{"compound": "barium orthogermanate (Ba2GeO4)", "space_group": "#14", "system": "O vacancy", "method": "ML-r2SCAN with HSE06 band edges", "remark": "further charges may be stable", "transition level above valence band (0/-1) [eV]": 5.2}
{"compound": "MgSnAsP", "space_group": "#24", "system": "Mn dopant on an As site", "method": "ML-HSE06", "remark": "further charges may be stable", "transition level above valence band (0/-1) [eV]": 0.7}